compound & space group & case & theory & remark & result \\
\hline
CaMg$_2$Bi$_2$(10-11)/GaGeTe(0001) heterojunction & - & - & ML-r²SCAN+rVV10 with HSE06 band edges & - & valence band offset E$_v$(CaMg$_2$Bi$_2$) − E$_v$(GaGeTe) 1.2 eV \\
melt-quenched amorphous germanium-antimony-tellurium-sulfur (4 at.% Ge, 51 at.% Sb, 26 at.% Te and 19 at.% S) & - & - & ML-r2SCAN meta-GGA & a learned potential made the glass & dielectric constant κ (static) 38 \\
rhombohedral Sc$_9$O$_3$N$_7$ & R3m & - & ML-r2SCAN meta-GGA & - & bulk modulus B 189 GPa \\
melt-quenched amorphous Si$_{17.9}$Sr$_{15.2}$Al$_{3.5}$Ti$_{2.3}$O$_{61}$ & - & - & an ML model of a learned potential & - & mass density (ρ) 3.4 g/cc \\
melt-quenched amorphous silicon-antimony-tellurium (8 at.% Si, 32 at.% Sb and 60 at.% Te) & - & - & ML-r²SCAN+D3 & a learned potential made the glass & estimated band gap excluding tail states 1.1 eV \\
a-SiO$_2$/a-HfO$_2$ (oxide layer: 75% Zr + 25% Ge) & - & - & ML-r2SCAN meta-GGA & a learned potential made the glass; this method failed a lab check; the HfO2 is largely crystalline & threshold voltage shift -0.09 V \\
tetragonal HfV$_2$Zn$_4$WO$_{12}$ & P4/nmm & - & ML-r²SCAN+U & - & electron band mass 3 m0 \\
triclinic Sn$_3$O$_4$F$_4$ & P-1 & - & ML-r²SCAN and HSE06 & - & high-frequency dielectric constant ε$_∞$ 3.0 \\
two-layer CaTiSe$_3$ & - & - & ML-r²SCAN+rVV10 & this method failed a lab check & interlayer separation energy 0.33 J/m^2 \\
NiSi$_2$(111)/InS(010) contact & - & - & ML-r²SCAN+rVV10 with HSE06 band edges & this method failed a lab check & n-type Schottky barrier 0.9 eV \\
hexagonal Tc$_7$CN$_2$ & P-6m2 & - & ML-r2SCAN meta-GGA & - & bulk modulus B 359 GPa \\
orthorhombic Li$_3$InBi$_2$ & Fddd & (130) surface & ML-RPBE & - & DFT-RPBE adsorption energy E$_{ads}$ of N 0.9 eV \\
rhombohedral Sr$_2$CuO$_2$Br & R-3m & point defect H$_\text{i}$, in the growth regime where the defect forms most readily & ML-r²SCAN with HSE06 band edges & further charges may be stable & defect formation energy at mid-gap 1.8 eV \\
monoclinic C$_6$H$_3$KAs$_2$O$_4$ & Cc & - & ML-r²SCAN and r²SCAN+rVV10 & - & high-frequency dielectric constant ε$_∞$ 3.0 \\
Na2Ta4O11 & R-3c & (10-11) surface & ML-r2SCAN meta-GGA & - & surface energy per unit area 1.2 J/m^2 \\
tetragonal ordered Cd$_{0.5}$Zn$_{0.5}$I$_2$ & I4$_1$cd & (100) surface & ML-r2SCAN meta-GGA & - & valence band maximum below the vacuum level 6.4 eV \\
amorphous S14As29Te57 & - & - & an ML model of a learned potential & - & mass density (ρ) 5.1 g/cc \\
melt-quenched amorphous lanthanum-carbon-nitrogen (63 at.% La, 14 at.% C and 23 at.% N, 2.972 g/cc) & - & - & ML-r2SCAN meta-GGA & a learned potential made the glass & dielectric constant κ (static) 19 \\
GdGa5 & Cmmm & (001) surface & ML-RPBE & - & DFT-RPBE CO adsorption energy -0.5 eV \\
Cu2MoS4 & P-42m & P on S's site & ML-HSE06 hybrid DFT & further charges may be stable & (-/0) charge transition level above the VBM 1.1 eV \\
monolayer ZrS$_2$ on a Cd(10-10) electrode & - & - & ML-r²SCAN+rVV10 & - & ideal work of separation (unrelaxed) 0.5 J/m^2 \\
In0.75Ga0.25As/In0.375Al0.125Ga0.5As on GaAs(001) & - & - & ML-HSE06+SOC & this method failed a lab check & conduction band offset E$_c$(In$_{0.375}$Al$_{0.125}$Ga$_{0.5}$As) − E$_c$(In$_{0.75}$Ga$_{0.25}$As) 0.4 eV \\
amorphous Si53Al41B6 oxynitride with 12% N & - & - & ML-r2SCAN meta-GGA & a learned potential made the glass & dielectric constant κ (static) 5.9 \\
orthorhombic MnNiGe & Pmc2$_1$ & Mn and Ni on each other's sites, charge: 0 & ML-r2SCAN meta-GGA & - & formation energy of a close antisite pair 0.8 eV \\
NbRu(101)/NbS$_4$(010) [C2/c] contact & - & - & ML-r²SCAN+rVV10 with HSE06 band edges & this method failed a lab check & n-type Schottky barrier 0.9 eV \\
melt-quenched amorphous Al$_{25.3}$Zr$_{12.4}$Y$_{4.9}$La$_{1.8}$O$_{21.7}$N$_{34}$ & - & - & ML-r²SCAN+rVV10 & a learned potential made the glass & Young's modulus 155 GPa \\
melt-quenched amorphous Al$_{15.2}$Si$_{10.1}$La$_{6.1}$Ta$_{4.7}$O$_{63.9}$ & - & - & an ML model of a learned potential & - & mass density (ρ) 4.1 g/cc \\
cubic CuLaIrIn & F-43m & - & ML-r2SCAN meta-GGA & - & estimated energy gap 0.0 eV \\
monoclinic GaAsSe$_3$ & C2/m & - & ML-r2SCAN meta-GGA & - & clamped-ion permittivity ε$_∞$ computed with the r2SCAN functional 8.0 \\
amorphous Al47Ta41As12 oxide & - & - & ML-r2SCAN meta-GGA & a learned potential made the glass & formation energy E$_f$ -2.9 eV atom⁻¹ \\
hexagonal CaGd$_9$DyZnCo & P6$_3$/mmc & - & ML-r2SCAN meta-GGA & - & bulk modulus B 37 GPa \\
Sr5TaRh4 & P4/mmm & - & ML-r2SCAN meta-GGA & - & bulk modulus B 44 GPa \\